Learned estimates of DFT results.

* TiNiIrGa [I-4m2]: ML-r2SCAN meta-GGA intrinsic resistivity at 300 K 33.5 micro-ohm cm
* HfZr2Sn9O24 [P21]: ML-r2SCAN meta-GGA low-frequency dielectric constant 14.2
* YAg2ScS4 [P2/m], point defect V_{S}^{0}, sulfur-rich environment: ML-r2SCAN meta-GGA defect formation energy 2.65 eV
* BaPt3Ga2 [P6/mmm], Ba_Pt–Pt_Ba double antisite, charge: 0: ML-r2SCAN meta-GGA defect formation energy E_form of a closely spaced antisite pair 5.28 eV